These calculated values have been blurred a little, so none is exact.

Property: complex binding energy for neutral pair from neutral constituents (energy released on pairing); system: the sulfur-sulfur pair (S_{C}–S_{C}) in cubic diamond (C); approximate HSE06 value: 1.49 eV.
In the case of Sc on Hf's site next to interstitial H in HfO2 (Pca21), the complex binding energy for neutral pair from neutral constituents (energy released on pairing) from approximate HSE06 is 5.4 eV.
If you need the complex binding energy for neutral pair from neutral constituents (energy released on pairing) for the hydrogen-aluminum pair (H_{i}–Al_{Ge}) in α-quartz GeO2 (P3121, trigonal), approximate HSE06 gives about 4.37 eV.
The approximate HSE06 functional places the complex binding energy for neutral pair from neutral constituents (energy released on pairing) for the vacancy-silicon pair (V_{Ga}–Si_{Ga}) in GaAs (remark: v_Ga can rearrange into a lower defect) at about 1.5 eV.
For C on O's site next to F on O's site in bixbyite In2O3 (Ia-3), the approximate HSE06 complex binding energy for neutral pair from neutral constituents (energy released on pairing) is about 0.42 eV.
System: the oxygen-indium pair (O_{i}–In_{Ge}) in Ge; functional: approximate HSE06; complex binding energy for neutral pair from neutral constituents (energy released on pairing): about -0.02 eV.
For a system consisting of the vacancy-scandium pair (V_{Al}–Sc_{Al}) in AlN (remark: Sc_Al–v_Al can rearrange into a lower defect; v_Al can rearrange into a lower defect), the approximate HSE06 complex binding energy for neutral pair from neutral constituents (energy released on pairing) is about 0.0 eV.
